Values estimated by a neural network for possibly hypothetical materials:

crystal, space group, functional, mean electron mass [electron masses]
C12H8O3S, P-1, ML-r²SCAN+rVV10, 6.2
barium nickel iridium oxide (BaNiIrO6), P312, ML-r²SCAN+U, 5.7